Calculated results with some random noise added

approximate HSE06 run on silicon, substitutional Au on the Si site paired with Li at an interstitial site at nearest-neighbour distance finished: complex binding energy, Au_Si(-1) + Li_i(+1) + 2 e⁻ → Au_Si–Li_i(-2) = 1.14 eV